ML-r²SCAN with HSE06 band edges gives a substitutional fluorine impurity at the selenium site in AlGaSe6Zn3 [#146] (in the growth that favours it most) (remark: further charges may be stable) a formation energy (EF = Eg/2) of 1.59 eV.

ML-HSE predicts that AgO7S2Sb [#63] has a predicted E_gap of 4.24 eV.

ML-r²SCAN with HSE06 band edges gives a substitutional titanium impurity at the magnesium site in AsMgPSi [#9] (remark: further charges may be stable) a (0/+) donor level above the valence band of 0.95 eV.

ML-r²SCAN predicts that CuMo on amorphous ZrO2 (remark: a learned potential made the glass) has a work of adhesion Wad for rigid separation of 1.76 J m-2.

ML-r²SCAN+U gives K2Mn2CrO6 [C2] a mh of 6.0 m_e.

ML-r²SCAN+rVV10 with HSE06 band edges gives a NiAl(110)/Ti-ended CaTiO3(010) (orthorhombic perovskite type) stack an n-type SBH of 0.34 eV.

ML-HSE predicts that the (010) face of Cs2FeHfTe4 [#70] (from the bulk band edges) has a valence band maximum below the vacuum level of 4.56 eV.

ML-r²SCAN+rVV10 gives amorphous Zr-Sr-O (cation ratio Zr:Sr = 73:27) (remark: a learned potential made the glass) a mass density (ρ) of 5.11 g/cm³.